ML estimates for real and hypothetical materials:

## a-SiO1.45N0.36/GaAs interface
ML-r2SCAN with hybrid band edges results
remark: a learned potential made the glass; this method failed a lab check
conduction band offset (Si1O1.45N0.36 minus GaAs): 3.52 eV

## amorphous Mg0.6Hf0.4O1.4 on 4H-SiC
ML-r2SCAN with hybrid band edges results
remark: a learned potential made the glass; this method failed a lab check
conduction band offset (Mg0.6Hf0.4O1.4 minus 4H-SiC): 0.53 eV